Estimated by a model fitted to DFT

estimated HSE06 run on ZrSiO4 in I41/amd, Ca-on-Zr substitution and substitutional Se on the O site side by side (remark: shallow levels aren't counted) finished: ε(+3/+2) − E_V = 0.48 eV